Task: estimate the ML-HSE06 hybrid DFT result for silicon incorporated on the gallium sublattice in ordered Ga<sub>0.25</sub>Al<sub>0.75</sub>N (space group Cm, monoclinic) (remark: further charges may be stable).
Answer: (0/+) defect level above the top of the valence band 4.90 eV

Task: estimate the ML-HSE06 hybrid DFT result for O<sub>24</sub>P<sub>5</sub>Te<sub>4</sub> (space group Cc, monoclinic).
Answer: estimated VBM–CBM gap 0.81 eV

Task: estimate the ML-r²SCAN with HSE06 band edges result for MgAu/O-terminated diamond(111) (remark: this method failed a lab check).
Answer: electron Schottky barrier 4.31 eV

Task: estimate the ML-r²SCAN with HSE06's shift result for amorphous Al84Sn16 oxynitride with 28% N (remark: a learned potential made the glass; this method failed a lab check).
Answer: estimated E<sub>Tauc</sub> 3.54 eV

Q: What does ML-r2SCAN meta-GGA give for AsLaO<sub>4</sub> (space group P4/nbm, tetragonal) (remark: without LO-TO splitting)?
A: The highest-frequency Γ mode without LO–TO splitting is 851 cm-1.

Task: estimate the ML model of a dielectric-dependent hybrid + spin-orbit coupling result for CaSnO3/La0.5Y0.5Al0.25Lu0.75O3 on NdScO3(001) (remark: this method failed a lab check).
Answer: conduction band offset (La<sub>0.5</sub>Y<sub>0.5</sub>Al<sub>0.25</sub>Lu<sub>0.75</sub>O<sub>3</sub> relative to CaSnO<sub>3</sub>) 3.00 eV

Task: estimate the ML-r²SCAN+rVV10 result for amorphous In65Ag35 oxide (remark: a learned potential made the glass).
Answer: mass per unit volume 7.14 g/cm^3

Q: What does ML-r2SCAN meta-GGA give for In<sub>3</sub>Nb<sub>6</sub>PdTi<sub>6</sub> (space group Pbca, orthorhombic)?
A: The formation enthalpy is -0.16 eV atom⁻¹.

Q: What does ML-r²SCAN+rVV10 give for Bi<sub>2</sub>K<sub>8</sub>Po (space group Immm, orthorhombic) (calculated at 300 K)?
A: The k<sub>L</sub> (no isotope scattering) is 0.48 W/(m K).

Task: estimate the ML-HSE06 hybrid DFT result for the (100) BeKN surface (space group Cmce, orthorhombic) (from the bulk band edges).
Answer: valence band maximum below the vacuum level 1.92 eV

Q: What does ML-RPBE give for the (210) Li<sub>4</sub>SbSn surface (space group P2<sub>1</sub>/m, monoclinic)?
A: The E<sub>ads</sub>(H) from RPBE is 0.01 eV.

Q: What does ML-r²SCAN with HSE06 band edges give for Ti<sub>2</sub>Ga/zinc oxide (10-10) (remark: this method failed a lab check)?
A: The electron Schottky barrier is -0.28 eV.